| compound | symmetry | method | result |
|---|---|---|---|
| Bi₄Ca₁₅Ba₅Sb₄O₈ | P2₁/m, No. 11 | ML-r2SCAN | mean longitudinal polar phonon 28 meV |
| Sc2Ni2Ga | Cmmm | ML-r2SCAN | hydrostatic bulk modulus 107 GPa |